Estimated by a model fitted to DFT

## P63/mmc Ti2GaN(0001) on Fm-3m Yb(100)
ML-r2SCAN+rVV10 results
work of separation (WoS): 2.38 J m⁻²

## orthorhombic NiGe(011) deposited on hexagonal AuSn(10-10)
ML-r2SCAN+rVV10 results
work of separation (WoS): 1.6 J m⁻²

## Fe(110)–NbN(110) interface
ML-r2SCAN+rVV10 results
remark: this method has passed no lab check, and failed one on pairs that react
interfacial cleavage energy: 4 J m⁻²

## orthorhombic PtSi(011) deposited on hexagonal PtSn(10-10)
ML-r2SCAN+rVV10 results
work of separation (WoS): 2.36 J m⁻²

## ζ-Fe2N-type W2C(010) deposited on MAX-phase V2GaC(0001)
ML-r2SCAN+rVV10 results
work of separation (WoS): 5.46 J m⁻²

## rhombohedral Al2O3(01-12) deposited on rhombohedral ZnPtF6(12-32)
ML-r2SCAN+rVV10 results
work of separation (WoS): 1.54 J m⁻²

## cubic NaCl(100) deposited on orthorhombic AgCuS(010)
ML-r2SCAN+rVV10 results
work of separation (WoS): 0.25 J m⁻²

## face-centered cubic Pt(110) deposited on trigonal Pd3P2S8(0001)
ML-r2SCAN+rVV10 results
remark: this method failed a lab check: work of separation
work of separation (WoS): 1.05 J m⁻²